Estimates, from a fitted model

For each compound: ML-estimated band gap [eV]; ML-estimated Young's modulus [gigapascals]; ML-estimated atomic volume [Å³]
CuTa2P2O11: 2.9 130 12.82
BaIn2SiS6 (P1): 3.1 51 24.3
Mn6FeW2H8N10O2: 2.2 90 11.15
CsCaCrSn2Se7: 1.2 33 29.2
Ca2ZrCu2Se5: 1.2 65 22.2
Gd1.7Nd0.3S3: 2.2 90 22.8
Si2Ag2Hg3S8: 2.3 44 22.4
Zn0.2Cu0.8O: 1.7 100 10.82
Hg2ClO3: 3.0 27 18.25
Rb2Ga4GeO9: 4.6 90 15.08
P0.9Sn0.1RuSb: 0.58 230 17.94
Mn2Ge3I: 0.9 73 20.5
ZnCd2Cl6: 5.5 26 25.1
Al0.7Ga0.3PO4: 7.6 69 12.99
La3AlCoTe0.25S6.75: 1.7 72 22.7
RbZn6GaTe6Se2: 1.8 50 28.5
Ba1.4Mg0.6ZnSe3 (#62): 2.7 62 27.3
Tb2Te4Hg: 0.75 44 33.0
ZnCd3Se4: 1.8 49 26.7
Co3P2S8: 1.9 59 19.04
InAs0.09Sb0.91: 0.15 56 33.6
Cd0.97Hg0.03Se: 1.6 43 28.1
CuNi(GeN)4: 1.4 140 14.13
NaCrCl2O3: 2.1 21 18.99